Estimated by a model fitted to DFT

ML-r2SCAN+rVV10 predicts that antifluorite Rh2P(111) on hexagonal Tm(10-10) has a work of separation of 3.85 J m-2.